Estimates, from a fitted model

For each compound: ML-estimated Debye temperature θ_D [K]; ML-estimated formation energy [eV/atom]; ML-estimated volume per atom [Å³/atom]
Sc$_5$Cu$_3$ 297, -0.24, 19.4
Ge$_{1.7352}$Si$_{0.1928}$Sb$_{1.82}$Yb$_{4.64}$Pb$_{0.613}$ 195, -0.9, 26
IrLaSb 226, -1.0, 24
CaBiZn 198, -0.57, 27
Nb0.43Zr2.57 238, -0.03, 23
P3m1 Ca2Zn2O2TeSe 274, -1.9, 20
Sm$_2$BaSe$_4$ 217, -2.2, 29
LaCoAsS 318, -1.4, 20